Estimates, from a fitted model

Columns: ML-estimated formation enthalpy [eV/atom]; ML-estimated shear modulus [GPa]; ML-estimated volume per atom [Å^3]; ML-estimated incompressibility [GPa]; ML-estimated thermal conductivity [W/(m K)]
GaNa₃C₃O₉ -1.90, 26.0, 11.25, 52, 1.84
P2S3 -0.25, 11.0, 23.1, 13.7, 2.91
MoZn₇P₃N₁₁ -0.58, 86, 11.00, 176, 7.4
Ru₃C₂ (#62) 0.12, 133, 10.61, 316, 20.4
Eu₂.₈₂Ho₀.₁₈O₄ -3.44, 55, 15.66, 127, 2.91
ZnMg -0.12, 27.7, 17.87, 52, 68
ScBr₃ -1.99, 10.0, 30.5, 15.5, 1.70
Zn₂K₂O₃ -1.67, 27.1, 15.73, 65, 2.77
Rh₂Co₅ -0.01, 90, 12.03, 204, 90
Ga₆Mn -0.10, 54, 17.73, 77, 14.1
Tm₂Ba₄O₇ -3.33, 42.9, 18.53, 89, 1.20
Pt₂K₅O₁₀ -1.08, 17.9, 16.48, 44.2, 2.18
YbCdI3Br2 -1.33, 7.2, 37.2, 14.6, 0.68
Fe₂S₃ -0.54, 37.9, 15.86, 62, 5.1
Cu3BiSe4 -0.23, 17.8, 22.9, 61, 4.34
Au₅Cu₇Zr₃ -0.33, 53, 15.31, 146, 19.4